ML estimates for possibly hypothetical materials (not simulated directly):

When MgAu₅Al (P4/mmm) is calculated with ML-r²SCAN, the absorption cross section per unit volume of a small sphere in water from 400 to 700 nm is 20.6 μm²/μm³.
We ran ML-r²SCAN on Si5Ir4 (Pmn21) and found that its absorption cross section per unit volume of a small sphere in water from 400 to 700 nm is 7.43 μm²/μm³.
We ran ML-r²SCAN on SrIn₂Pd (P6₃/mmc) and found that its absorption cross section per unit volume of a small sphere in water from 400 to 700 nm is 24.6 μm²/μm³.
When Pt₂CuAl₄ (R3̄m) is calculated with ML-r²SCAN, the absorption cross section per unit volume of a small sphere in water from 400 to 700 nm is 29.4 μm²/μm³.
We ran ML-r²SCAN on Ca₂RuPd₃Ga₄ (P4̄m2) and found that its absorption cross section per unit volume of a small sphere in water from 400 to 700 nm is 24.2 μm²/μm³.
When Ga₄Rh₇Ge₆ (F222) is calculated with ML-r²SCAN, the absorption cross section per unit volume of a small sphere in water from 400 to 700 nm is 11.2 μm²/μm³.
When AuMg4Ga5 (C2/m) is calculated with ML-r²SCAN, the absorption cross section per unit volume of a small sphere in water from 400 to 700 nm is 8.98 μm²/μm³.
When FeSc₅Ga₄ (P4/mmm) is calculated with ML-r²SCAN, the absorption cross section per unit volume of a small sphere in water from 400 to 700 nm is 13.2 μm²/μm³.